Output of a DFT surrogate for known or invented materials (not calculations).

When La4Pd3Sr (Pmm2) is calculated with ML-r²SCAN, the imaginary part of the interband dielectric function at 0.5 eV is 63. When ZnS(110) (F4̄3m) with a VNi₃(001) (I4/mmm) overlayer is calculated with ML-r2SCAN+rVV10 with HSE06 band edges (remark: this method failed a lab check), the hole injection barrier is 2.33 eV. We ran ML-r²SCAN on NbCoRuGa (F4̄3m) and found that its √⟨v_F²⟩ is 3.47 ×10⁵ m/s. When Zr2NiSi2 (C2/m) is calculated with ML-r²SCAN, the R(650 nm) is 50.3 %. We ran ML-r²SCAN on Sr₂Sb₃SeS₃O₃ (P2₁) and found that its universal anisotropy index A^U is 0.79. When CaLa₂ZnO₅ (I4/mcm) is calculated with ML-r2SCAN with spin–orbit coupling, the spin-splitting energy ΔE (VB) is 0.00 meV. When Fr2ZrTiMnSe6 (Pmn21) is calculated with ML-r2SCAN+rVV10 shifted to the HSE06 gap, the double refraction for 589 nm light is 0.49. We ran ML-r2SCAN+U and HSE06 on CaInFeMoO₆ (Pc) and found that its electronic zero-frequency reflectivity R(0) is 0.184. We ran ML-r²SCAN on Pd₆Ge₅Y (Immm) and found that its solar absorptivity of the opaque material is 37.3 %. When Cs₄Pu₂Si₃Ge₃O₁₈ (P6₃/m) is calculated with ML-r2SCAN shifted to the HSE06 gap, the RI at 589 nm (polarization ⊥ c) is 1.71. We ran ML-r2SCAN shifted to the HSE06 gap on Eu₂CaSO₆ (I4/m) and found that its long-wavelength refractive index is 1.99. We ran ML-r2SCAN+rVV10 on Ba₅OS₄ (I4) and found that its widest gap in the phonon density of states is 8 cm⁻¹.